1. interface between PdGa₅ and ZnTe(110): ML-r²SCAN interface energy 0.5 J/m^2
2. interface between HfMo₂ and CdS(0001): ML-r²SCAN interface energy -0.4 J/m^2
3. Ni3Ge on AlAs(110): ML-r²SCAN interface energy 1.1 J/m^2
4. interface between MnSi and CdS(0001): ML-r²SCAN interface energy 1.8 J/m^2
5. interface between ScRh and CdSe(101̄0): ML-r²SCAN interface energy -0.1 J/m^2
6. interface between VRh and AlGaAs₂(001): ML-r²SCAN interface energy 0.5 J/m^2
7. interface between Cr₃Ge and In₂AsP(110): ML-r²SCAN interface energy 1.6 J/m^2
8. interface between ErZn₁₂ and Si(001), with segregated Mg: ML-r²SCAN interface energy 1.0 J/m^2
9. TiNi3 on ZnO(000-1): ML-r²SCAN interface energy -0.5 J/m^2
10. interface between TaCr₂ and AlP(110): ML-r²SCAN interface energy 1.2 J/m^2
11. interface between CaSi₂ and ZnO(0001): ML-r²SCAN interface energy -4.2 J/m^2
12. interface between ZrOs and 6H-SiC(0001̄): ML-r²SCAN interface energy 2.1 J/m^2
13. interface between TiP and In₂AsP(001): ML-r²SCAN interface energy 1.1 J/m^2
14. interface between TiPdGe and AlN(101̄0): ML-r²SCAN interface energy 2.0 J/m^2
15. interface between Pt₂Sn₃ and AlN(0001): ML-r²SCAN interface energy 1.9 J/m^2
16. interface between ScCu and ZnO(101̄0): ML-r²SCAN interface energy -4.5 J/m^2
17. interface between Ti₂Pd and AlGaSb₂(001): ML-r²SCAN interface energy 0.4 J/m^2
18. interface between HfNi₂Ga and GaSb(001): ML-r²SCAN interface energy 0.7 J/m^2
19. HfGe2 on GaN(0001): ML-r²SCAN interface energy 0.6 J/m^2
20. ScIn3 on AlN(10-10): ML-r²SCAN interface energy 1.5 J/m^2
21. WGe2 on GaAs(001): ML-r²SCAN interface energy 1.3 J/m^2
22. PdCoO2 on ZnTe(001): ML-r²SCAN interface energy -1.5 J/m^2
23. ZrGe2 on InAlP2(001): ML-r²SCAN interface energy -0.1 J/m^2
24. interface between ScPt and AlSb(110): ML-r²SCAN interface energy 0.4 J/m^2